All results below come from a machine-learned surrogate that estimates what the named method would give; none is a calculation or measurement. Some random noise has been added.

Evaluating the work of separation for the Au(111)/TiN(001) (rock salt structure) junction incorporating a sheet density of 5.6e14 B atoms per cm² (remark: this method has passed no lab check, and failed one on pairs that react) with estimated r2SCAN+rVV10 gives 2.4 J/m².
Note that the estimated HSE06 association energy (energy released on pairing, with all species neutral) for a defect pair in SiGe with an interstitial Ta atom next to Ag on the Si sublattice is about 1.9 eV.
The neutral-pair binding energy for the Li interstitial as a nearest neighbour of the S_i defect in Si, according to estimated HSE06, is about 0.85 eV.
Estimated r2SCAN+rVV10 predicts the film-substrate work of separation (including relaxation, with the impurity remaining on the surface where it is more stable) for Sn(100)/VN(001) (rock salt structure) with B at an areal density of 9.3 nm^-2 between film and substrate (remark: this method has passed no lab check, and failed one on pairs that react) to be 1.51 J/m².
We consider interstitial Cl at the boundary between Ge(001) and a film of CoSi2 (remark: an idealized interface), for which the estimated r2SCAN segregation energy is -3.39 eV.
In the case of the Pd(111)/polar orthorhombic hafnia-type ZrO2(210) boundary decorated with 3.4 atoms of F per square nanometre (remark: this method failed a lab check: a work of adhesion's change between two substrates), the work of separation from estimated r2SCAN+rVV10 is 1.40 J/m2.
Going by estimated HSE06, the pair binding strength (energy by which the neutral pair lies below its separate neutral constituents) for a defect pair in MgO with an extra F atom between lattice sites next to the N-on-O substitution should be 0.3 eV.
Estimated HSE06 puts the defect binding energy (pair and separate parts all uncharged, positive means bound) for SiGe with one Sb atom in place of a host Si atom sitting right next to one H atom in an interstitial position at 0.6 eV.
This section concerns a film of Os(0001) on Ga2O3(100) (β-gallia structure) with 14.2 atoms/nm² of Si at the interface (remark: this method failed a lab check: a work of adhesion's change between two substrates), whose relaxed work of adhesion in estimated r2SCAN+rVV10 is 0.2 J/m2.
In this work, the relaxed work of separation (cost per unit area of detaching the film, with the impurity on the more favourable face) for an interface holding a sheet density of 5.1e14 Mn atoms per cm² between Sn(100) and ruthenium diboride-type RuB2(210) (remark: not checked against measurements) at the estimated r2SCAN level is 2.4 J/m2.
Entry for a film of Cr(110) on VN(110) (rock salt structure) with 0.67 ML of H at the interface (remark: not checked against measurements): estimated r2SCAN relaxed separation energy per unit area = 2.6 J/m2.
Estimated r2SCAN puts the segregation energy (minimum dopant energy over interface sites minus its energy within the semiconductor) for Te occupying one Ge site at the plane of contact between PdIn and Ge(001) (remark: an idealized interface) at -2.1 eV.
The estimated r2SCAN+rVV10 value of the separation energy per unit area (after relaxation, impurity kept on the side that minimizes the energy) for Ir(111) bonded to B-type pentoxide-type Ta2O5(110) with O at a dose of 8.2e14 cm^-2 in between (remark: this method failed a lab check: a work of adhesion's change between two substrates) is about 0.4 J/m2.
The entry for the Cu interstitial immediately neighbouring the Ru-on-Ge substitution in SiGe records the estimated HSE06 pair stabilization energy (energy saved by combining two neutral defects into a neutral complex) as 1.2 eV.
Evaluating the segregation energy (best interface site versus semiconductor bulk, negative values favour pile-up) for an interstitial Pd atom at the plane of contact between Cu and Ge(110) (remark: an idealized interface) with estimated r2SCAN gives -1.4 eV.
The estimated r2SCAN segregation energy (dopant energy at the best interface site minus that inside the semiconductor) for a single Ge atom replacing Si at an interface site in the Ti2N/Si(001) stack (remark: an idealized interface) is -0.2 eV.
This section concerns In(101) bonded to N-ended TaN(0001) (tungsten carbide structure) with a sheet density of 1.3e15 C atoms per cm² in between (remark: not checked against measurements), whose relaxed separation energy per unit area in estimated r2SCAN is about 0.6 J/m².
The estimated HSE06 result for the neutral-state binding energy of As occupying one La site paired with substitutional Bi on the O site at nearest-neighbour distance in rhombohedral LaAlO3 is 5.91 eV.
